Surrogate-model predictions

Calculations on Co_i migration in CdTe (net charge 0) with estimated HSE06 yield a migration barrier of 0.38 eV.

With estimated HSE06, we obtain for the Au_C–Zn_Si center in 4H-SiC (P63mc) an Eb (Au_C′ + Zn_Si′′ → (Au_C–Zn_Si)′′′, positive if bound) of -0.08 eV.

With ML-estimated HSE06, we obtain for the Cu_i–N_i center in monoclinic HfO2 an Eb (Cu_i• + N_i× → (Cu_i–N_i)•, positive if bound) of 0.82 eV.

Calculations on Sb on B's site next to interstitial F in cubic BAs (F-43m) with surrogate HSE06 (remark: shallow levels aren't counted) yield a (+1/0) thermodynamic transition level above the valence band edge of 1.55 eV.